Output of a DFT surrogate for known or invented materials (not calculations)

Within ML-r2SCAN+rVV10, a neutral missing cadmium atom (V_Cd) in silver cadmium tin telluride (Ag2CdSnTe4) (I-42m, no. 121) is found to have a vacancy-induced change in total magnetic moment of 0.000 μ_B.